Neural-network predictions for real and hypothetical materials (not calculations)

formula	method	electron barrier [eV]
Y(0001) on CaZrO3(001) (orthorhombic perovskite structure)	ML-r²SCAN+rVV10 with HSE06 band edges	0.75